Estimates, from a fitted model

For each compound: ML-estimated formation enthalpy [eV/at.]; ML-estimated average atomic volume [Å³ per atom]; ML-estimated heat conductivity [W/(cm K)]; ML-estimated Debye temperature [kelvin]; ML-estimated shear modulus μ [GPa]
NaI$_{2}$ | -0.9 39.1 0.0067 110 4.43
InF | -1.8 20.0 0.0381 190 13.3
C$_{3}$BrN$_{3}$Cl$_{4}$ | 0.19 20.6 0.0174 170 4.63
NbAl$_{1.42}$Zn$_{0.58}$ | -0.41 15.78 0.181 530 104
Sn$_{2}$PtO$_{6}$ | -1.5 11.53 0.320 480 97
P$_{3}$W | -0.37 15.24 0.149 500 109
LuGe2 | -0.62 19.60 0.182 280 47.0
Ti$_{0.19}$Sc$_{0.81}$N | -2.1 10.84 0.263 840 174